Estimated by a model fitted to DFT

2H-MoS2, Cl on S's site next to Sr on Mo's site / estimated HSE06 / binding energy (positive if they attract) (between neutral defects) 1.79 eV
cubic InP [F-43m], Fe replacing an In atom next to a missing In atom / ML-HSE06 / binding energy of the complex formed via Fe_In(-1) + v_In(-2) → Fe_In–v_In(-3) -0.21 eV
cubic Sc2O3 [Ia-3], interstitial F atom and the Ge-on-Sc substitution side by side / estimated HSE06 / energy gain upon Ge_Sc(+1) + F_i(0) → Ge_Sc–F_i(+1) 0.22 eV
tetragonal SrTiO3, P substituting for Ti as a nearest neighbour of the Cd_Ti substitutional defect / ML-predicted HSE06 / binding energy (positive if they attract) (between neutral defects) 2.74 eV
monoclinic ZrO2 [P21/c], C_O substitutional defect as a nearest neighbour of one Cr atom in an interstitial position / estimated HSE06 / neutral binding energy 3.13 eV
CuAu-I ordered InGaAs2 [P-4m2], Mo on Ga's site next to Sb on In's site, an ordered alloy / ML-estimated HSE06 / charge-neutral pair binding energy 0.15 eV
zinc-blende ZnS [F-43m], Ni_i defect paired with the Si_Zn substitutional defect at nearest-neighbour distance / estimated HSE06 / reaction energy gain for Si_Zn(0) + Ni_i(0) → Si_Zn–Ni_i(0) 0.6 eV
HfO2 [Pca21], Ta on Hf's site next to W on Hf's site / ML-predicted HSE06 / neutral complex dissociation energy 0.24 eV
InGaZnO4 [P2/m], tungsten replacing a zinc atom beside lanthanum at a zinc site, an ordered alloy / ML-HSE06 / binding energy in the neutral charge state -0.07 eV
zinc-blende GaAs, Ge on Ga's site next to Si on As's site / ML-predicted HSE06 / binding energy with the Fermi level at the valence band's top 0.58 eV
silicon, Pd_Si-Ni_i complex / ML-estimated HSE06 / binding energy when E_F lies at the valence band's top 0.36 eV
α-quartz SiO2 [P3221], Sc_Si substitutional defect directly beside one Zr atom in place of a host Si atom / ML-estimated HSE06 / binding energy at E_F = mid-gap -0.18 eV
anatase TiO2, Re on Ti's site next to interstitial Cu / surrogate HSE06 / binding energy (positive if they attract) (between neutral defects) 0.25 eV
alpha-Al2O3, nearest-neighbour configuration of the La-on-Al substitution and interstitial Cu / surrogate HSE06 / binding energy (positive if they attract) (between neutral defects) 0.58 eV
2H-WS2, nearest-neighbour configuration of the S vacancy and Sn occupying one W site / estimated HSE06 / binding energy (positive if they attract) (Sn_W(-2) + v_S(0) → Sn_W–v_S(-2)) 0.64 eV
wurtzite ZnO, In on Zn's site next to interstitial Li / estimated HSE06 / stabilization energy of the pair in In_Zn(+1) + Li_i(+1) → In_Zn–Li_i(+2) -0.49 eV
HfZrO4 [Pc], first-neighbour pair formed by an extra N atom between lattice sites and Be occupying one Zr site, an ordered alloy / estimated HSE06 / binding energy associated with Be_Zr(-1) + N_i(+2) → Be_Zr–N_i(+1) 3.11 eV
rock-salt MgO, Nb_Mg-Zn_Mg pair / ML-HSE06 / binding energy (positive if they attract) (Nb_Mg(+2) + Zn_Mg(0) → Nb_Mg–Zn_Mg(+2)) 0.22 eV
hexagonal GaN, Hf substituting for Ga and a single Na interstitial side by side / estimated HSE06 / energy gain upon Hf_Ga(+1) + Na_i(+1) → Hf_Ga–Na_i(+2) -0.38 eV
β-Ga2O3 [C2/m], Ti on Ga's site next to Ti on Ga's site / surrogate HSE06 / charge-conserving binding energy for Ti_Ga(+1) + Ti_Ga(+1) → Ti_Ga–Ti_Ga(+2) -0.31 eV
diamond, extra Li atom between lattice sites with Be substituting for C as its nearest neighbour / surrogate HSE06 / binding energy (positive if they attract) (Fermi level at the valence band's top) 2.08 eV
3C-SiC [F-43m], P in place of one Si atom paired with a Be atom at an interstitial site / ML-estimated HSE06 / binding energy (positive if they attract) (P_Si(+1) + Be_i(0) → P_Si–Be_i(+1)) 0.25 eV
zinc-blende GaP [F-43m], Ge occupying one Ga site and the Si-on-P substitution side by side / ML-estimated HSE06 / binding energy when E_F lies at mid-gap 0.69 eV
rhombohedral LaAlO3, Li in place of one Al atom paired with a Sn_Al substitution / ML-estimated HSE06 / pair binding energy at total charge +2 0.07 eV